Estimated by a model fitted to DFT

## Ti₂O₃(112̄0) [R3̄c]/CuAu(101) [P4/mmm] junction
surrogate r2SCAN+rVV10 results
separation work: 1.75 J m-2

## LuN(100) [Fm3̄m]/NaYS₂(101̄1) [R3̄m] junction
surrogate r2SCAN+rVV10 results
separation work: 0.62 J m-2

## Pm-3m KTaO3(110) on P63/mmc WS2(0001)
surrogate r2SCAN+rVV10 results
separation work: 0.3 J m-2

## HfTe₃(001) [P2₁/m]/LiRhO₂(101̄4) [R3̄m] junction
surrogate r2SCAN+rVV10 results
remark: this method failed a lab check: work of separation
separation work: 1.17 J m-2

## Sr(111) on SiO2(101) (α-cristobalite structure)
surrogate r2SCAN+rVV10 results
remark: this method failed a lab check: a work of adhesion's change between two substrates
ideal work of separation (W_sep): 0.33 J m-2

## CaF₂(111) [Fm3̄m]/ZnS(111)B [F4̄3m] junction
surrogate r2SCAN+rVV10 results
separation work: 0.53 J m-2

## C2/m Nb2Se(001) on P-6m2 WC(10-10)
surrogate r2SCAN+rVV10 results
separation work: 1.94 J m-2

## GaSb(100) [F4̄3m]/BaSnO₃(100) [Pm3̄m] junction
surrogate r2SCAN+rVV10 results
separation work: 1.55 J m-2

## TiGe₂(001) [Fddd]/ScSb(100) [Fm3̄m] junction
surrogate r2SCAN+rVV10 results
separation work: 1.52 J m-2

## BaTiO₃(110) [P4mm]/InP(110) [F4̄3m] junction
surrogate r2SCAN+rVV10 results
separation work: 1.17 J m-2

## SrHg(100) [Pm3̄m]/Ca(111) [Fm3̄m] junction
surrogate r2SCAN+rVV10 results
separation work: 1.46 J m-2

## P63/mmc C(0001) on P63/mmc Sc2O2S(0001)
surrogate r2SCAN+rVV10 results
remark: this method failed a lab check: work of separation
separation work: 0.31 J m-2